{"formula": "Zr2MnV2O8(OH)", "sg": "P2_1/m, no. 11", "xc": "ML-r2SCAN+U", "saturation magnetization [T]": 0.04}
{"formula": "Na3Lu5Ag2O10", "sg": "R-3m, no. 166", "xc": "ML-DD-r2SCANH with spin-orbit coupling", "E_g^dir − E_g (DD-r2SCANH) [eV]": 0.14}
{"formula": "Ti3Ni7B2", "sg": "P6_3/mmc, no. 194", "xc": "ML-PBEsol", "crystallographic density D_x [g/cm^3]": 7.5}
{"formula": "Li8SiO6", "sg": "R-3, no. 148", "xc": "ML-r²SCAN", "electron polaron mass [m0]": 1.1}
{"formula": "Mn4Zn8MoW3O24", "sg": "P-1, no. 2", "xc": "ML-r2SCAN+U", "magnon bandwidth [meV]": 6}
{"formula": "BaCa2La2In2", "sg": "R-3m, no. 166", "xc": "ML-r²SCAN", "absorptive part of the interband relative permittivity at 0.75 eV": 29}
{"formula": "Ba2SrLi6Ge3Se4S8", "sg": "I41md", "xc": "ML-HSE06", "predicted fundamental gap including spin–orbit effects [eV]": 3.2}
{"formula": "RbMgInBr6", "sg": "P312, no. 149", "xc": "ML-r2SCAN+U+rVV10 shifted to the HSE06 gap", "index of refraction at 589 nm for light polarized perpendicular to the c-axis": 1.8}
{"formula": "La2In2Ge", "sg": "Cmcm, no. 63", "case": "neutral Ge vacancy defect, Ge-rich limit", "xc": "ML-r²SCAN", "formation energy before relaxation [eV]": 2.2}
{"formula": "Ba4InNbO8", "sg": "Cmmm", "case": "(041) surface", "xc": "ML-r²SCAN", "position of filled surface states above the valence band edge [eV]": 0.39}
{"formula": "SrCo(CO3)2", "sg": "P-1", "xc": "ML-r²SCAN", "Debye temperature θ_D [K]": 434}
{"formula": "Cu2GaBS4", "sg": "I-4, no. 82", "xc": "ML-r²SCAN", "highest longitudinal piezoelectric charge constant d [pC/N]": 1}
{"formula": "Y4Ni4Ga", "sg": "C2/m, no. 12", "xc": "ML-r²SCAN", "visible light transmission (VLT) through a 10 nm film [%]": 26}
{"formula": "Ti2Ni2Sb", "sg": "P4/mbm, no. 127", "xc": "ML-r²SCAN", "cohesion energy [eV per atom]": 4.7}
{"formula": "Mg5FeIr3", "sg": "Cmmm, no. 65", "xc": "ML-r²SCAN", "elastic constant C12 [GPa]": 73}
{"formula": "Sr2Al6O11", "sg": "Pnnm", "case": "Si on Al's site, in the growth that favours it most", "xc": "ML-r2SCAN with HSE06 band edges", "remark": "further charges may be stable", "E_form at the VBM (q = +1) [eV]": -3.7}
{"formula": "C9H7IN2O", "sg": "P-1, no. 2", "xc": "ML-r2SCAN+rVV10", "predicted fundamental gap including spin–orbit effects [eV]": 2.8}
{"formula": "Sr2ZrTiO6", "sg": "Fm-3m, no. 225", "case": "substitutional Nb impurity at the Ti site", "xc": "ML-r2SCAN with HSE06 band edges", "remark": "further charges may be stable", "(0/-1) level's depth below the conduction band minimum [eV]": 0.0}
{"formula": "Rb2SnAs2O6", "sg": "P-3m1, no. 164", "xc": "ML-r²SCAN", "predicted minimum vertical band gap in the presence of SOC [eV]": 3.5}
{"formula": "SrBiO2F", "sg": "P2_1/m, no. 11", "xc": "ML-r2SCAN + SOC", "spin-splitting coefficient α_CB [eV Å]": 0.000}
{"formula": "LuScSn4", "sg": "P6/mmm, no. 191", "xc": "ML-r²SCAN", "R(650 nm) [%]": 64}
{"formula": "BaNi2O4", "sg": "P1", "xc": "ML-r²SCAN", "volume [Å3/atom]": 14}
{"formula": "YSc2Ir3", "sg": "P4/mmm", "xc": "ML-r²SCAN", "absorptive part of the interband relative permittivity at 1.5 eV": 22}
{"formula": "Co2Ag4Pd2Rh", "sg": "R-3m", "xc": "ML-r²SCAN", "ρλ product along the best axis [×10⁻¹⁶ Ω m²]": 9}